Estimates from a network trained on simulations for materials that may not exist (not simulated directly):

compound; method; remark; W_sep [J/m2]
Fm-3m ZrB12(110) on I4/mmm Bi2O2Se(103); ML-r2SCAN+rVV10; this method failed a lab check; 2.08
film of ZnGa2O4(100) [Fd-3m] on MgGeN2(010) [Pna2_1]; ML-r2SCAN+rVV10; this method failed a lab check; 3.06
film of CoSi(100) [P2_13] on ZrSe3(001) [P2_1/m]; ML-r2SCAN+rVV10; this method failed a lab check; 0.99
film of NiAl(110) [Pm-3m] on YSF(0001) [P6_3/mmc]; ML-r2SCAN+rVV10; this method failed a lab check; 0.62
film of PdCoO2(0001) [R-3m] on InSb(110) [F-43m]; ML-r2SCAN+rVV10; this method failed a lab check; 3.05
film of Al(100) [Fm-3m] on SrSiN2(010) [Cmce]; ML-r2SCAN+rVV10; this method failed a lab check; 0.64
I4/mcm Ta5Ge3(101) on C2/c BiO2(001); ML-r2SCAN+rVV10; this method failed a lab check; 4.70
film of Bi2Se3(0001) [R-3m] on InTe(110) [Fm-3m]; ML-r2SCAN+rVV10; this method failed a lab check; 0.33
film of Al(100) [Fm-3m] on FeGa3(001) [P4_2/mnm]; ML-r2SCAN+rVV10; this method failed a lab check; 2.27
film of ZrSiS(001) [P4/nmm] on Ni3P(110) [I-4]; ML-r2SCAN+rVV10; this method failed a lab check; 1.10
film of NiSi2(110) [Fm-3m] on MgB7(011) [Imma]; ML-r2SCAN+rVV10; this method failed a lab check; 2.61
film of LiF(100) [Fm-3m] on ZnTe(110) [F-43m]; ML-r2SCAN+rVV10; this method failed a lab check; 0.14